Rough figures, taken from calculations and perturbed at random

{"compound": "monoclinic hafnium oxide", "system": "tin–vacancy defect pair (Sn_Hf–Vac_Hf)", "method": "approximate HSE06", "remark": "the host may rearrange around Sn_Hf–v_Hf(-1); the host may rearrange around Sn_Hf–v_Hf(-2); Sn_Hf–v_Hf can rearrange into a lower defect", "(-/2-) thermodynamic transition level above the valence band edge [eV]": 2.34}